Estimates, from a fitted model

Columns: ML-estimated enthalpy of formation ΔH_f [eV/at.]; ML-estimated coefficient of thermal conductivity [W/(cm K)]
ordered K₀.₅Li₀.₅F = -3.1 0.0408
Ba₂H₂O₁₂Se₄Zn = -1.6 0.0109
Br₄Ga = -0.9 0.0097
AlNiS₇Tb₃ = -1.8 0.0129
Cr₂O₁₄STe₄ = -1.5 0.0175
CdHBr (P4/nmm) = -0.49 0.0126
BeCl₄Rb₂ = -2.1 0.0091
Bi₅Ga₃ = -0.08 0.092
EuSi (Cmcm) = -0.72 0.050
Nd6WS12 = -2.0 0.0112
O₃Sc = -2.4 0.062
SrCr2S4 = -1.3 0.0241
KTl2AgI4 = -0.77 0.00249
Fe₃O₅ = -1.7 0.116
GaGe₃Mn₄ = -0.17 0.0446
Li5Cu3I2Cl6 = -1.4 0.0068
Ce2TlNi9 = -0.29 0.0456
BaF2(H2O)2 = -2.1 0.0139
O₂₉Ta₁₂ = -3.1 0.051
NO₃Rb₃S = -1.6 0.0072
H₂INaO = -1.2 0.0117
F₁₆Li₄Pt₃ = -2.1 0.0203
Mg₃N₄Sr₃ = -0.8 0.0354
Se0.9S0.1 = 0.01 0.0108